The (02-1) surface plane of Rb4In2S5 (P-1) was studied in ML-r2SCAN+rVV10, where its ionization potential equals 4.2 eV. Np2PON (P3m1) was studied in ML-HSE06, on the structure from r2SCAN, where its electronic permittivity in HSE06 equals 12. β-PbF2(110) grown on ilmenite-type CaSnO3(01-12) was studied in ML-r2SCAN+rVV10 with HSE06 band edges, where its valence offset (film less substrate) equals -0.1 eV. A dilute Re solute in Ga (Im-3m) was studied in ML-r²SCAN, where its heat of solution from its element equals 0.7 eV. Within ML-HSE06, Rb3InS2 (C2/m) is found to have an estimated band gap of 2.1 eV. The (101) surface plane of CsPrTe4 (P4/nbm) (from the bulk band edges) was studied in ML-HSE06 (remark: 4f levels left out), where its ionization potential equals 4.1 eV. Nb3VO10 (C2/c) was studied in ML-r²SCAN, where its electronic permittivity by r2SCAN equals 5.5. O substituting for S in LiHg2GaS4 (I-4) (growth conditions giving the lowest defect formation energy) was studied in ML-r2SCAN+rVV10 with HSE06 band edges (remark: further charges may be stable), where its formation energy with Fermi level in mid gap equals 1.3 eV. Within ML-r²SCAN, the (010) surface plane of Au3Mg (Pmmn) is found to have a work function of 4.6 eV. Within ML-r2SCAN on a learned potential's paths, interstitial Cu (Cu_i) diffusion in Cu2SiTe3 (Cmc21) (ion charge: 1, path: the easiest) is found to have a migration barrier of 0.1 eV. Mg2AuInTe4 (C2) was studied in ML-r2SCAN+rVV10, where its formation energy equals -0.6 eV/atom. NaCd2InTe4 (I-42m) was studied in ML-HSEsol (remark: without LO-TO splitting), where its highest zone-center phonon equals 196 cm-1. Tl2BeF4 (P21/m) was studied in ML-HSE06, where its estimated band gap equals 4.7 eV. The (12-30) surface plane of Y5Pd2Zn (P-6) was studied in ML-r²SCAN, where its adsorption energy of O by r2SCAN equals -3.8 eV. Ca8Mn3Zn3F28 (P-1) was studied in ML-HSE06, where its electronic permittivity equals 2.2. A dilute Mn solute in W (Im-3m) was studied in ML-r²SCAN, where its heat of solution from its element equals 0.6 eV. Cu3Ta on top of a-Al2O3 was studied in ML-r²SCAN (remark: a learned potential made the glass; this method failed a lab check), where its effective work function equals 4.0 eV. hexagonal Ru(10-10) on a tetragonal Hg2GeSe4(001) substrate was studied in ML-r2SCAN+rVV10 (remark: this method failed a lab check), where its work of separation equals 2.5 J/m². Within ML-r²SCAN, a Co2Si/Si(100) Schottky junction, with Ga segregation is found to have an interface energy of 0.7 J/m². Ba3RuO (Cmcm) was studied in ML-r²SCAN, where its bulk modulus equals 28 GPa. Within ML-r2SCAN+rVV10, the dilute limit of Ge doping in Bi (R-3m) is found to have a heat of solution from its element of 0.7 eV. MgSe/ZnS0.375Te0.625, (001) orientation, at the in-plane lattice constant of GaAs was studied in ML-HSE06 + SOC (remark: this method failed a lab check), where its hole barrier from the first layer into the second equals -1.6 eV. Within ML-HSE06 + SOC, GaAs0.375P0.625/In0.375Ga0.625As0.0625P0.9375, (001) orientation, at the in-plane lattice constant of InP (remark: this method failed a lab check) is found to have an electron barrier from the first layer into the second of 0.0 eV. BL TiVS4 was studied in ML-r2SCAN+rVV10 (remark: this method failed a lab check), where its work of separation equals 0.34 J/m².